Task: estimate the ML-r2SCAN+rVV10 with HSE06 band edges result for cubic Nb(110) deposited on rhombohedral Th3N4(0001) (remark: this method failed a lab check).
Answer: n-type Schottky barrier height 0.44 eV